Machine-learning estimates, not calculations

Calculations on the S(O)–Y(Hf) pair in monoclinic HfO2 [No. 14] with surrogate hybrid DFT (HSE06) (remark: shallow levels aren't counted) yield a (3+/5+) transition level above the valence band of 1.23 eV.
Calculations on the Ba(W)–P(Se) pair in 2H-WSe2 [No. 194] with ML-predicted hybrid DFT (HSE06) (remark: shallow levels aren't counted) yield a (-/0) acceptor level below the conduction band of 0.96 eV.